Approximate values from a learned model for known or invented materials.

non-crystalline (Al2O3)0.252(ZrO2)0.473(La2O3)0.145(Nb2O5)0.13 | ML-r²SCAN+rVV10 (remark: a learned potential made the glass) | mass density (ρ): 4.95 g/cm3
non-crystalline Mo12Si72B16 | ML-r2SCAN (remark: a learned potential made the glass) | mass density (ρ): 4.42 g/cm3